Machine-learning estimates for real and hypothetical materials (not calculations)

crystal, space group, case, functional, remark, result
Gd2ZnCr2O14Te2, P-1, -, ML-r²SCAN, -, vib. free energy (200 K) 55.5 meV per atom
Ca3SrSi2, Pmc2_1, -, ML-r²SCAN, -, second-order elastic constant C13 22 GPa
PbSr2B6O12, R-3c, -, ML-r2SCAN + spin-orbit coupling, -, conduction-band spin-splitting coefficient α 0.0000 eV Å
AuNiGe, P6_3mc, -, ML-r²SCAN, -, "ε″ (interband, 1.5 eV) 21.5"
InZr4SiC2, P-6m2, -, ML-r²SCAN, -, imaginary permittivity ε″ at 633 nm 17.6
cubic YSb (100)/L21 Co2FeAl (111) interface, -, -, ML-r2SCAN+rVV10, -, contact potential difference 0.00 eV
PtNiCl6, P-31c, -, ML-r2SCAN+U+rVV10 shifted to the HSE06 gap, -, refractive index at a wavelength of 589 nm 2.29
Rb2MnO6H6, R-3, -, ML-r2SCAN+U shifted to the HSE06 gap, -, absorption threshold for vertical transitions at α = 10 μm⁻¹ 4.81 eV
Ag2Rb2GeSe4, Fddd, -, ML-r2SCAN+rVV10, -, second-order elastic constant C44 7.9 GPa
Bi2ZnS4, I-42m, -, ML-r2SCAN+rVV10 and r2SCAN, -, maximum longitudinal piezoelectric coefficient d33* 26.5 pC/N
GaSnSc, P-62m, -, ML-r²SCAN, -, bulk modulus of elasticity 71 GPa
PdSiSe3, P4/m, -, ML-r²SCAN, -, second-order elastic constant C13 12 GPa
Pt3MgLa2P4, P-4m2, -, ML-r²SCAN, -, bare Drude plasma energy 3.08 eV
MgCa2BaSe4, Cmcm, -, ML-r2SCAN+rVV10 shifted to the HSE06 gap, -, absorption threshold for vertical transitions at α = 1 μm⁻¹ 3.42 eV
ZnBaP2O7, P-1, "F on the O site (FO), at the defect's most favorable μ limit", ML-r2SCAN with HSE06 band edges, further charges may be stable, defect formation energy at the valence band maximum (q = +1) -2.68 eV
AlLiS2, Pna2_1, -, ML-r2SCAN shifted to the HSE06 gap, -, refractive index along the c axis at 589 nm 2.09
Fr5CsCl6, C2/m, -, ML-r2SCAN+rVV10 shifted to the HSE06 gap, -, estimated optical absorption onset relative to Eg 0.085 eV
BiInS2, R3m, at 300 K, ML-r2SCAN+rVV10, -, four-phonon percentage of the total scattering rate of heat-carrying phonons 14.8
Y2IrO5, Pnma, interstitial H, "ML-r2SCAN, against HSE06's band edges", -, deepest defect level measured from the nearest band edge 0.440 eV
HfPbSe3, Pnma, -, ML-r²SCAN, -, IIR of the strongest band 447 km/mol
CaHfSb2, R-3m, -, ML-r2SCAN+rVV10, -, minimum unscreened plasma energy over polarizations 2.15 eV
Ga3Pt3Ta, R-3, -, ML-r²SCAN, -, "ε″ (interband, 3 eV) 18.3"
TiNiN2, P4/nmm, -, ML-r²SCAN, -, saturation magnetic polarisation Js 0.002 T
InCuLa2S5, Pnma, temperature: 300 K, ML-r²SCAN, -, τ_median of heat-conducting phonons 7.7 ps